compound; theory; interface energy [J/m²]
RuO₂/ZnO(101̄0) stack; ML-r2SCAN meta-GGA; 1.22
Ni₃Si/Ga₂AsP(001) stack; ML-r2SCAN meta-GGA; 1.18
VP/Ge(100) stack; ML-r2SCAN meta-GGA; 1.60
Ti₃Cu₄/ZnO(0001) stack; ML-r2SCAN meta-GGA; -3.01
HfGe₂/InAs(110) stack; ML-r2SCAN meta-GGA; 0.43
Sc2Pt on ZnSe(001); ML-r2SCAN meta-GGA; -0.72
TiN/AlGaAs₂(001) stack; ML-r2SCAN meta-GGA; 1.65
NbAu2 on ZnO(000-1); ML-r2SCAN meta-GGA; 0.00
VIr on β-Ga2O3(-201); ML-r2SCAN meta-GGA; 0.90
TiB on GaN(000-1); ML-r2SCAN meta-GGA; -0.08
Pd₂Ge/AlGaAs₂(001) stack; ML-r2SCAN meta-GGA; 0.90
V₃Sb/AlN(0001) stack; ML-r2SCAN meta-GGA; 2.34
Ta₂Co/Ge(110) stack; ML-r2SCAN meta-GGA; 0.76
TiCo₃/Si(100) stack; ML-r2SCAN meta-GGA; 0.46
VB/Ge(110) stack; ML-r2SCAN meta-GGA; 1.98
PdCoO₂/Si(111) stack, with In segregation; ML-r2SCAN meta-GGA; -4.07